Machine-learning estimates, not calculations

ML-HSE06 predicts that a Ge_Mg substitution paired with In on the Mg site in MgO in Fm-3m (remark: shallow levels aren't counted) has a -1/-2 thermodynamic level (from VBM) of 6.32 eV.
surrogate HSE06 gives one Mn atom in place of a host In atom in the first coordination shell of Si substituting for In in crystalline InGaZnO4, with Ga and Zn ordered in rows (remark: shallow levels aren't counted) a +3/+2 ionization level above the VBM of 0.07 eV.